ML-r2SCAN+rVV10 gives the (011) surface of CdBe2Se3 (Cmc21) an ionization potential of 6.27 eV.
ML-DFT-r2SCAN gives a (001)-oriented TmCo5P3 surface (Pnma) a surface energy of 2.05 J/m².
an ML model of a dielectric-dependent hybrid + spin-orbit coupling predicts that the KxAg1−xTaO3 (x = 0.5)/KxNa1−xTaO3 (x = 0.5) heterojunction on PbSnO3(001) (remark: this method failed a lab check) has an electron barrier from the first layer into the second of 0.01 eV.
ML-DFT-r2SCAN predicts that amorphous Sb68La32 oxynitride with 17% N (remark: a learned potential made the glass) has a formation energy of -2.03 eV/atom.